Estimated by a model fitted to DFT

Within ML-estimated r2SCAN+rVV10, CrB-type TaB (010)/rock-salt ThP (100) is found to have a work of interfacial separation of 2.95 J/m2.
MAX-phase Ti2AlN (0001)/cubic HfN (100) was studied in ML-estimated r2SCAN+rVV10, where its work of interfacial separation equals 2.83 J/m2.
Within ML-estimated r2SCAN+rVV10, cubic ThN (100)/tetragonal SnO (001) (remark: this method failed a lab check: work of separation) is found to have a work of interfacial separation of 1.02 J/m2.
Within ML-estimated r2SCAN+rVV10, I4/mcm Mo5Si3(110) on R-3m RbDyO2(10-14) (remark: this method failed a lab check: work of separation) is found to have a work of interfacial separation of 1.44 J/m2.
monoclinic Ga2Se3 (010)/fluorite CaF2 (110) was studied in ML-estimated r2SCAN+rVV10, where its work of interfacial separation equals 0.79 J/m2.
Within ML-estimated r2SCAN+rVV10, cubic Ba3SnO (100)/body-centered tetragonal In (001) is found to have a work of interfacial separation of 1.29 J/m2.
Within ML-estimated r2SCAN+rVV10, R-3m HgIn(01-12) on Pnma Ru4Si3(001) is found to have a work of interfacial separation of 2.08 J/m2.
Within ML-estimated r2SCAN+rVV10, I4/mmm TiH2(101) on Pnma NiSi(001) is found to have a work of interfacial separation of 2.67 J/m2.
Fm-3m Au(100) on Fd-3m Ti2C(110) was studied in ML-estimated r2SCAN+rVV10, where its work of interfacial separation equals 4.76 J/m2.
Within ML-estimated r2SCAN+rVV10, tetragonal W2B (101)/zircon-type CaCrO4 (101) (remark: this method failed a lab check: work of separation) is found to have a work of interfacial separation of 2.14 J/m2.
Cmmm Nb5B6(010) on P-6m2 TaN(10-10) was studied in ML-estimated r2SCAN+rVV10, where its work of interfacial separation equals 3.76 J/m2.
Within ML-estimated r2SCAN+rVV10, rhombohedral RbYS2 (0001)/rhombohedral KNdTe2 (0001) is found to have a work of interfacial separation of 0.74 J/m2.
Within ML-estimated r2SCAN+rVV10, hexagonal Pt2Si3 (10-10)/trigonal Ag2F (01-11) is found to have a work of interfacial separation of 1.86 J/m2.
tetragonal SrO2 (001)/sulvanite-type Cu3VSe4 (100) was studied in ML-estimated r2SCAN+rVV10, where its work of interfacial separation equals 0.58 J/m2.
tetragonal Ta2Si (211)/β′-NbRu (101) was studied in ML-estimated r2SCAN+rVV10, where its work of interfacial separation equals 4.82 J/m2.
P-4m2 AlGaAs2(001) [zincblende (100)] on R-3m NaYS2(10-14) was studied in ML-estimated r2SCAN+rVV10, where its work of interfacial separation equals 0.78 J/m2.
Within ML-estimated r2SCAN+rVV10, hexagonal NbSe2 (0001)/hexagonal Ru (10-10) is found to have a work of interfacial separation of 2.18 J/m2.
Within ML-estimated r2SCAN+rVV10, Fd-3m LuRh2(100) on Fm-3m Pd(100) is found to have a work of interfacial separation of 4.17 J/m2.
P-AuBr (001)/cubic Si (100) was studied in ML-estimated r2SCAN+rVV10, where its work of interfacial separation equals 0.48 J/m2.
Pt(111) on TaB(101) (CrB structure) was studied in ML-estimated r2SCAN+rVV10 (remark: this method has passed no lab check, and failed one on pairs that react), where its work of separation (WoS) equals 5.15 J/m2.
hexagonal TiSe (10-10)/cubic TaN (100) was studied in ML-estimated r2SCAN+rVV10, where its work of interfacial separation equals 1.33 J/m2.
bcc V (100)/C40 NbGe2 (10-10) was studied in ML-estimated r2SCAN+rVV10, where its work of interfacial separation equals 3.85 J/m2.
Within ML-estimated r2SCAN+rVV10, Sr (001) in contact with Co-terminated CoSi (111) (remark: this method has passed no lab check, and failed one on pairs that react) is found to have a work of separation (WoS) of 1.95 J/m2.
Within ML-estimated r2SCAN+rVV10, hexagonal SrCuAs (10-10)/trigonal Ag2BaS2 (10-11) is found to have a work of interfacial separation of 0.99 J/m2.